Within ML-r2SCAN+rVV10 with HSE06 band edges, MoO3 (100) (molybdite type) covered by Sb (0001) is found to have an n-type Schottky barrier of 0.42 eV. Nb(110) on SnO2(101) (rutile structure) was studied in ML-r2SCAN+rVV10 with HSE06 band edges, where its n-type Schottky barrier equals -0.33 eV. Within ML-r2SCAN+rVV10 with HSE06 band edges, Be(0001) on Sc2Si2O7(110) (thortveitite structure) is found to have an n-type Schottky barrier of 1.95 eV. KMgF3 (110) (cubic perovskite type) covered by Ni (111) was studied in ML-r2SCAN+rVV10 with HSE06 band edges, where its n-type Schottky barrier equals 3.48 eV.